Estimated by a model fitted to DFT

Fm-3m La(111) on P4/mmm FePt(001) / surrogate r2SCAN+rVV10 / work of separation: 3.76 J/m²
cubic ZrRu(111) on hexagonal SrPd5(10-10) / surrogate r2SCAN+rVV10 / work of separation: 4.14 J/m²
cubic CoGa(110) on tetragonal BaNb4O6(001) / surrogate r2SCAN+rVV10 / work of separation: 1.68 J/m²
triclinic CaGe2O5(010) on tetragonal GeO2(110) / surrogate r2SCAN+rVV10 / work of separation: 1.14 J/m²
tetragonal Sr3Ti2O7(001) on orthorhombic AlInN2(010) [wurtzite (10-10)] / surrogate r2SCAN+rVV10 / work of separation: 1.01 J/m²
α-Ta(110) on bcc Cs(110) / surrogate r2SCAN+rVV10 / work of separation: 0.77 J/m²
hexagonal Mo2GaC(0001) on cubic GaAs(111)A / surrogate r2SCAN+rVV10 (remark: this method failed a lab check: work of separation) / work of separation: 2.95 J/m²
cubic VN(100) on tetragonal TiGa3(112) / surrogate r2SCAN+rVV10 / work of separation: 1.58 J/m²
hcp Tl(10-10) on orthorhombic InGaN2(010) [wurtzite (10-10)] / surrogate r2SCAN+rVV10 (remark: this method failed a lab check: work of separation) / work of separation: 1.38 J/m²
body-centered tetragonal In(101) on perovskite Ti3AlN(110) / surrogate r2SCAN+rVV10 / work of separation: 2.84 J/m²
hexagonal Zr5Al3C(0001) on cubic CuI(111)B / surrogate r2SCAN+rVV10 (remark: this method failed a lab check: work of separation) / work of separation: 1.4 J/m²
fluorite-type NiSi2(110) on orthorhombic Sb2S3(101) / surrogate r2SCAN+rVV10 (remark: this method failed a lab check: work of separation) / work of separation: 0.53 J/m²
TiSi2(010) [Cmcm] on cubic ErSb(100) / surrogate r2SCAN+rVV10 / work of separation: 1.84 J/m²
cubic CoAl(110) on orthorhombic BaPd(010) / surrogate r2SCAN+rVV10 / work of separation: 1.51 J/m²
orthorhombic PtF4(010) on hexagonal GaS(0001) / surrogate r2SCAN+rVV10 / work of separation: 0.34 J/m²
Pm-3m MgAu(100) on Fm-3m HoTe(100) / surrogate r2SCAN+rVV10 / work of separation: 1.43 J/m²